{"formula": "BaTi0.25Hf0.75O3/PbSn0.25Zr0.75O3 on Ca0.5Pb0.5SnO3(001)", "xc": "an ML model of a dielectric-dependent hybrid+SOC", "remark": "this method failed a lab check", "electron barrier from the first layer into the second [eV]": -0.2}
{"formula": "Ba0.5Sr0.5Sn0.5Ge0.5O3/Sr0.5Ba0.5TiO3 on GdScO3(001)", "xc": "an ML model of a dielectric-dependent hybrid+SOC", "remark": "this method failed a lab check", "electron barrier from the first layer into the second [eV]": 1.0}
{"formula": "PbTiO3/BiScO3 on KTa0.5Sb0.5O3(001)", "xc": "an ML model of a dielectric-dependent hybrid+SOC", "remark": "this method failed a lab check", "electron barrier from the first layer into the second [eV]": 1.0}
{"formula": "β-Al0.25In0.5Ga1.25O3/β-Ga1.75Al0.25O3 on β-Ga2O3(−201)", "xc": "an ML model of a dielectric-dependent hybrid+SOC", "remark": "this method failed a lab check", "electron barrier from the first layer into the second [eV]": 0.2}
{"formula": "Ba0.5Ca0.5Hf0.25Sn0.75O3/SrTiO3 on SrSn0.25Ti0.75O3(001)", "xc": "an ML model of a dielectric-dependent hybrid+SOC", "remark": "this method failed a lab check", "electron barrier from the first layer into the second [eV]": -1.0}
{"formula": "LaInO3/Sr0.5Ba0.5TiO3 on LaScO3(001)", "xc": "an ML model of a dielectric-dependent hybrid+SOC", "remark": "this method failed a lab check", "electron barrier from the first layer into the second [eV]": -1.5}
{"formula": "KSb0.75Ta0.25O3/SrGe0.5Hf0.5O3 on Ba0.5Pb0.5TiO3(001)", "xc": "an ML model of a dielectric-dependent hybrid+SOC", "remark": "this method failed a lab check", "electron barrier from the first layer into the second [eV]": 3.9}
{"formula": "β-AlGa0.5In0.5O3/β-Al0.75In0.5Ga0.75O3 on β-Al0.75Ga1.25O3(010)", "xc": "an ML model of a dielectric-dependent hybrid+SOC", "remark": "this method failed a lab check", "electron barrier from the first layer into the second [eV]": -0.1}
{"formula": "NaSb0.75Ta0.25O3/Ca0.5Ba0.5SnO3 on Sr0.5Ca0.5ZrO3(001)", "xc": "an ML model of a dielectric-dependent hybrid+SOC", "remark": "this method failed a lab check", "electron barrier from the first layer into the second [eV]": 0.2}
{"formula": "CaSnO3/LaScO3 on YInO3(001)", "xc": "an ML model of a dielectric-dependent hybrid+SOC", "remark": "this method failed a lab check", "electron barrier from the first layer into the second [eV]": 2.3}
{"formula": "Ba0.5Pb0.5Hf0.25Ge0.75O3/AgNbO3 on BiSc0.75In0.25O3(001)", "xc": "an ML model of a dielectric-dependent hybrid+SOC", "remark": "this method failed a lab check", "electron barrier from the first layer into the second [eV]": -0.7}
{"formula": "LaSc0.75Y0.25O3/Ba0.5Ca0.5Zr0.25Hf0.75O3 on KTaO3(001)", "xc": "an ML model of a dielectric-dependent hybrid+SOC", "remark": "this method failed a lab check", "electron barrier from the first layer into the second [eV]": -1.0}
{"formula": "Ba0.5Pb0.5SnO3/LaGa0.5Sc0.5O3 on Ba0.5Sr0.5TiO3(001)", "xc": "an ML model of a dielectric-dependent hybrid+SOC", "remark": "this method failed a lab check", "electron barrier from the first layer into the second [eV]": 3.3}
{"formula": "β-Al0.75In0.5Ga0.75O3/β-Al1.25In0.5Ga0.25O3 on β-Al1.25Ga0.75O3(010)", "xc": "an ML model of a dielectric-dependent hybrid+SOC", "remark": "this method failed a lab check", "electron barrier from the first layer into the second [eV]": 0.5}
{"formula": "NaSbO3/Na0.5K0.5NbO3 on SrTiO3(001)", "xc": "an ML model of a dielectric-dependent hybrid+SOC", "remark": "this method failed a lab check", "electron barrier from the first layer into the second [eV]": 0.5}
{"formula": "BaZrO3/Pb0.5Ba0.5HfO3 on PbHfO3(001)", "xc": "an ML model of a dielectric-dependent hybrid+SOC", "remark": "this method failed a lab check", "electron barrier from the first layer into the second [eV]": -0.1}
{"formula": "CaSnO3/PbZrO3 on Ba0.5Pb0.5Zr0.5Ti0.5O3(001)", "xc": "an ML model of a dielectric-dependent hybrid+SOC", "remark": "this method failed a lab check", "electron barrier from the first layer into the second [eV]": 0.4}
{"formula": "AgSbO3/Ag0.5K0.5SbO3 on K0.5Ag0.5SbO3(001)", "xc": "an ML model of a dielectric-dependent hybrid+SOC", "remark": "this method failed a lab check", "electron barrier from the first layer into the second [eV]": 0.0}
{"formula": "PbSn0.5Hf0.5O3/KNbO3 on SrZrO3(001)", "xc": "an ML model of a dielectric-dependent hybrid+SOC", "remark": "this method failed a lab check", "electron barrier from the first layer into the second [eV]": -1.1}
{"formula": "KNb0.5Ta0.5O3/Sr0.5Ba0.5TiO3 on LaIn0.5Lu0.5O3(001)", "xc": "an ML model of a dielectric-dependent hybrid+SOC", "remark": "this method failed a lab check", "electron barrier from the first layer into the second [eV]": 0.1}
{"formula": "AgSbO3/CaSnO3 on GdScO3(001)", "xc": "an ML model of a dielectric-dependent hybrid+SOC", "remark": "this method failed a lab check", "electron barrier from the first layer into the second [eV]": 2.5}
{"formula": "SrTi0.5Hf0.5O3/PbZrO3 on LaInO3(001)", "xc": "an ML model of a dielectric-dependent hybrid+SOC", "remark": "this method failed a lab check", "electron barrier from the first layer into the second [eV]": -0.1}
{"formula": "β-Al0.25In0.25Ga1.5O3/β-Ga0.5Al1.5O3 on β-Al0.75In0.5Ga0.75O3(−201)", "xc": "an ML model of a dielectric-dependent hybrid+SOC", "remark": "this method failed a lab check", "electron barrier from the first layer into the second [eV]": 1.0}
{"formula": "AgNbO3/La0.5Y0.5Al0.25Lu0.75O3 on SrSn0.25Ti0.75O3(001)", "xc": "an ML model of a dielectric-dependent hybrid+SOC", "remark": "this method failed a lab check", "electron barrier from the first layer into the second [eV]": 3.9}
{"formula": "β-Al2O3/β-Ga1.75Al0.25O3 on β-In0.25Ga1.75O3(001)", "xc": "an ML model of a dielectric-dependent hybrid+SOC", "remark": "this method failed a lab check", "electron barrier from the first layer into the second [eV]": -1.6}
{"formula": "β-Lu1.25Sc0.75O3/β-In0.5Ga1.5O3 on β-Ga2O3(001)", "xc": "an ML model of a dielectric-dependent hybrid+SOC", "remark": "this method failed a lab check", "electron barrier from the first layer into the second [eV]": -2.3}
{"formula": "β-Al0.75In0.25GaO3/β-Al0.5Ga1.5O3 on β-Ga2O3(010)", "xc": "an ML model of a dielectric-dependent hybrid+SOC", "remark": "this method failed a lab check", "electron barrier from the first layer into the second [eV]": 0.0}
{"formula": "β-AlGa0.5In0.5O3/β-Ga1.75In0.25O3 on β-AlGaO3(−201)", "xc": "an ML model of a dielectric-dependent hybrid+SOC", "remark": "this method failed a lab check", "electron barrier from the first layer into the second [eV]": -0.3}
{"formula": "AgTaO3/KSb0.5Nb0.5O3 on CaZrO3(001)", "xc": "an ML model of a dielectric-dependent hybrid+SOC", "remark": "this method failed a lab check", "electron barrier from the first layer into the second [eV]": 0.3}
{"formula": "KNbO3/BaTi0.75Sn0.25O3 on Ba0.5Pb0.5SnO3(001)", "xc": "an ML model of a dielectric-dependent hybrid+SOC", "remark": "this method failed a lab check", "electron barrier from the first layer into the second [eV]": 0.4}
{"formula": "SrSnO3/Ba0.5Sr0.5Hf0.25Ti0.75O3 on KTaO3(001)", "xc": "an ML model of a dielectric-dependent hybrid+SOC", "remark": "this method failed a lab check", "electron barrier from the first layer into the second [eV]": -0.2}
{"formula": "β-Al1.25In0.25Ga0.5O3/β-Al0.5In0.25Ga1.25O3 on β-Al0.25In0.25Ga1.5O3(010)", "xc": "an ML model of a dielectric-dependent hybrid+SOC", "remark": "this method failed a lab check", "electron barrier from the first layer into the second [eV]": -0.5}